ML estimates for known or invented materials

When a-Si18.4Al12.4Zr4.6O64.6 is calculated with ML-r2SCAN+rVV10 (remark: a learned potential made the glass), the formation energy is -3.10 eV atom⁻¹.